None of the values below was calculated or measured; each is a machine-learned estimate of what the named method would yield. Some random noise has been added.

[surrogate HSE06] The complex binding energy (sum of the two neutral formation energies minus that of the neutral pair) for Mo at an interstitial site and the H_As substitutional defect side by side in InGaAs2 (P-4m2) is about 2.1 eV.
Property: neutral complex binding energy; system: the nearest-neighbour configuration of C substituting for O and a single Hf interstitial in polar orthorhombic HfO2; surrogate HSE06 value: 5.5 eV.
Applied to the Mo interstitial with F at a site normally held by O as its nearest neighbour in GeO2 (P3121), surrogate HSE06 gives the defect-pair binding energy (all species neutral, positive for attraction) as -0.1 eV.
For Sc on the W sublattice and substitutional Bi on the W site in adjacent positions in the monolayer WS2 lattice, the surrogate HSE06 defect binding energy (pair and separate parts all uncharged, positive means bound) is about 0.90 eV.
The surrogate HSE06 data give the defect-pair binding energy (all species neutral, positive for attraction) for Hf on the Zn sublattice and a single Co atom replacing Zn in adjacent positions in the ZnSe (F-43m) lattice as 1.1 eV.
In the case of the nearest-neighbour pair of interstitial W and Sc at a site normally held by Cd in CdTe (F-43m), the neutral-pair binding energy (positive when the pair is more stable than its separate neutral parts) from surrogate HSE06 is 1.1 eV.
Here the pair dissociation energy (energy needed to split the neutral pair into isolated neutral defects) for the V_Ga defect with As occupying one Sb site as its nearest neighbour in GaSb is given by surrogate HSE06 as about 0.5 eV.
When LaAlO3 containing a single Ge atom replacing La and a vacancy left by a missing Al atom as nearest neighbours (remark: all defects neutral) is treated with surrogate HSE06, the binding energy is 4.3 eV.
Within the surrogate HSE06 approximation, the pairwise binding energy for a pair of adjacent defects in litharge-type SnO comprising Sr substituting for Sn and Fe substituting for Sn (remark: all defects neutral) takes the value about 0.4 eV.
The binding energy (separated minus paired, all defects neutral) that surrogate HSE06 assigns to one Pd atom in an interstitial position next to the Fe_i defect in bixbyite In2O3 is 1.31 eV.
According to surrogate HSE06, the defect-pair binding energy (all species neutral, positive for attraction) for HfO2 (Pca21) with Na at an interstitial site sitting right next to a single Ta atom replacing Hf equals 1.0 eV.
